Neural-network predictions for real and hypothetical materials.

Calculations on the junction between LaLuO3 and BaTiO3 (substrate: KTaO3(001)) with an ML model of a dielectric-dependent hybrid + spin-orbit coupling (remark: this method failed a lab check) yield a valence-band edge of the first layer above that of the second layer of 0.19 eV.

Calculations on La5Pd2Ge in I4/mcm with ML-r2SCAN yield an E_form of -0.68 eV per atom.

Calculations on Rh2TbB2C in I4/mmm with ML-r2SCAN yield a compression modulus of 209 GPa.

With ML-HSE06 + spin-orbit coupling, we obtain for the junction between In0.25Ga0.75As0.3125Sb0.6875 and InAlAs (31.25% In) (substrate: InAs(001)) (remark: this method failed a lab check) a conduction-band edge of the second layer above that of the first layer of 0.34 eV.

With ML-r2SCAN+rVV10, we obtain for the (111) surface of Fr2SiCl6 in Fm-3m an E_surf of 0.15 J/m².

Calculations on Cu13Pt2 in P-1 with ML-r2SCAN yield an electron-phonon resistivity at 300 K of 3.87 micro-ohm cm.

With ML-HSE06, we obtain for YCoO3 in Pnma a predicted electronic band gap of 3.17 eV.

With ML-r2SCAN with HSE06 band edges, we obtain for Ge(110) with a PdSn4 overlayer (remark: this method failed a lab check) a barrier height ΦBn of 0.69 eV.

Calculations on the (30-1) face of CeTe2O6 in P21/c with ML-r2SCAN yield an ionization potential of 6.57 eV.

Calculations on Li on Zn's site in HgZnS2 in Pmn21 with ML-HSE06 (remark: further charges may be stable) yield a trap level Et − Ev (0/1−) of 0.03 eV.

With ML-r2SCAN, we obtain for a-Al2O3 with a crystalline VW metal gate, with 2 interfacial O atoms per nm² (remark: a learned potential made the glass; this method failed a lab check) an effective work function (EWF) of 4.18 eV.

Calculations on Pm-3m HoMg(110) on Fm-3m PbS(100) with ML-r2SCAN+rVV10 with HSE06 band edges (remark: this method failed a lab check; 4f levels left out) yield a barrier height ΦBn of -0.03 eV.

With ML-r2SCAN, we obtain for Mn5Fe11Pt2C5 in C2/m a plasma energy of 2.22 eV.

With ML-r2SCAN+rVV10, we obtain for amorphous Si87Fe7Zn6 oxide (remark: a learned potential made the glass) a modulus of elasticity of 65 GPa.

With ML-r2SCAN+rVV10 with HSE06 band edges, we obtain for the cubic ScPtSb(110)/trigonal Hf2N2S(0001) interface a valence-band edge of the film above that of the substrate of 1.68 eV.

Calculations on the (21-30) face of SnTi4N3 in P63/mmc with ML-r2SCAN yield a work function Φ of 3.22 eV.